Estimated by a model fitted to DFT

trigonal Ta2C (01-11) on a cubic NbC (100) substrate by ML-predicted r²SCAN+rVV10 => ideal work of separation 3.2 J/m2
face-centered cubic Au (111) on an orthorhombic Sb2Se3 (101) substrate by ML-predicted r²SCAN+rVV10 (remark: this method failed a lab check: work of separation) => ideal work of separation 0.7 J/m2
P-62m Pd2Ge(11-21) on P4/mmm NbIr(101) by ML-predicted r²SCAN+rVV10 => ideal work of separation 3.6 J/m2
Pb (001)/LiYF4 (112) interface by ML-predicted r²SCAN+rVV10 (remark: this method failed a lab check: a work of adhesion's change between two substrates) => ideal work of separation 0.3 J/m2
cubic ScPd3 (100) on a body-centered cubic V (100) substrate by ML-predicted r²SCAN+rVV10 => ideal work of separation 4.1 J/m2
trigonal IrGe4 (10-11) on an emplectite BiCuS2 (001) substrate by ML-predicted r²SCAN+rVV10 (remark: this method failed a lab check: work of separation) => ideal work of separation 0.6 J/m2
I41md NbAs(001) on P4/mmm CoPt(001) by ML-predicted r²SCAN+rVV10 => ideal work of separation 4.6 J/m2
orthorhombic PdGe (011) on a hexagonal InN (10-10) substrate by ML-predicted r²SCAN+rVV10 (remark: this method failed a lab check: work of separation) => ideal work of separation 2.4 J/m2
R-3m CdCN2(01-12) on R-3c Cr2O3(01-12) by ML-predicted r²SCAN+rVV10 => ideal work of separation 1 J/m2
V (110)/Nb-terminated Nb2AlC (0001) interface by ML-predicted r²SCAN+rVV10 (remark: this method has passed no lab check, and failed one on pairs that react) => ideal work of separation 5.3 J/m2
W5Si3-type V5Si3 (100) on an α-Tl (0001) substrate by ML-predicted r²SCAN+rVV10 => ideal work of separation 2.2 J/m2
cubic RuAl (111) on a tetragonal FePt (100) substrate by ML-predicted r²SCAN+rVV10 => ideal work of separation 5.2 J/m2
C49 HfGe2 (001) on a cubic PdCu3 (110) substrate by ML-predicted r²SCAN+rVV10 => ideal work of separation 2.9 J/m2
trigonal TiS2 (0001) on a trigonal ThCu2P2 (0001) substrate by ML-predicted r²SCAN+rVV10 => ideal work of separation 0.8 J/m2
orthorhombic RuB2 (110) on a tetragonal AgAlSe2 (110) substrate by ML-predicted r²SCAN+rVV10 (remark: this method failed a lab check: work of separation) => ideal work of separation 1.4 J/m2
cubic CaS (100) on a vacancy-ordered double perovskite Cs2ZrCl6 (110) substrate by ML-predicted r²SCAN+rVV10 => ideal work of separation 0.2 J/m2